Rough figures, taken from calculations and perturbed at random

approximate r2SCAN predicts that Co_Nb–V_Nb pair in bcc Nb has a kinetic barrier to long-range diffusion (in all three dimensions) of 1.49 eV.

approximate r2SCAN predicts that the +2 state of the Ta interstitial in garnet Y3Al5O12 (unpaired electrons: 1) (remark: By the program's test, r2SCAN's top is a crossing of two electronic states, and not a smooth saddle) has a migration barrier (in all three dimensions) of 1.61 eV.

approximate r2SCAN gives Cr on interstitial sites in the +1 charge state in SnO (tetragonal, unpaired electrons: 3) (remark: If the spin changes on the way, to 5 unpaired electrons, the barrier in r2SCAN could be as low as 1.24 eV; If the spin changes on the way, to 5 unpaired electrons, the barrier in HSE06 could be as low as 1.06 eV) a long-range migration barrier (within the (0 0 1) plane) of 1.86 eV.

approximate r2SCAN predicts that the +1 state of Ru in interstitial configuration in orthorhombic YF3 (unpaired electrons: 1) has an energy barrier for diffusion (excluding formation) (along [0 1 0]) of 1.58 eV.

approximate r2SCAN gives interstitially diffusing Ar with charge 0 in Al2O3 (θ-phase) an activation energy for migration (along [0 1 0]) of 0.55 eV.